Machine-learning estimates, not calculations

ML-r2SCAN+rVV10 gives Co(0001) in contact with MgF$_2$(110) (remark: this method failed a lab check: a work of adhesion's change between two substrates) a work of separation of 0.6 J/m².
ML-r2SCAN+rVV10 gives hexagonal YCu$_5$(10$\bar{1}$0) deposited on orthorhombic Ti$_6$Ge$_5$(010) a work of separation of 2.7 J/m².
ML-r2SCAN+rVV10 gives P63/mmc Tm(0001) on P63/mmc NiSb(10-10) a work of separation of 2.9 J/m².
ML-r2SCAN+rVV10 predicts that rhombohedral GaF$_3$(01$\bar{1}$2) deposited on rhombohedral Fe$_2$O$_3$(10$\bar{1}$1) has a work of separation of 1.4 J/m².
ML-r2SCAN+rVV10 gives hexagonal ScB$_2$(11$\bar{2}$0) deposited on cubic BeS(100) (remark: this method failed a lab check: work of separation) a work of separation of 1.7 J/m².
ML-r2SCAN+rVV10 gives hexagonal Nb$_2$GaC(0001) deposited on orthorhombic Mg$_2$PN$_3$(100) (remark: this method failed a lab check: work of separation) a work of separation of 1.7 J/m².
ML-r2SCAN+rVV10 gives hexagonal La(0001) deposited on hexagonal Al$_5$C$_3$N(0001) (remark: this method failed a lab check: work of separation) a work of separation of 1.3 J/m².
ML-r2SCAN+rVV10 gives monoclinic TaSb$_2$(10$\bar{1}$) deposited on cubic Po(100) a work of separation of 0.6 J/m².
ML-r2SCAN+rVV10 gives Im-3m Ta(110) on F-43m ZnSe(111)B (remark: this method failed a lab check: work of separation) a work of separation of 2.4 J/m².
ML-r2SCAN+rVV10 predicts that rhombohedral InF$_3$(01$\bar{1}$2) deposited on rhombohedral Ba$_3$As$_2$O$_8$(0001) has a work of separation of 0.4 J/m².
ML-r2SCAN+rVV10 gives monoclinic Pd$_7$Se$_2$(001) deposited on cubic ScB$_{12}$(110) a work of separation of 3.1 J/m².
ML-r2SCAN+rVV10 gives tetragonal Pd$_4$S(001) deposited on cubic Cu$_3$Au(110) a work of separation of 3.6 J/m².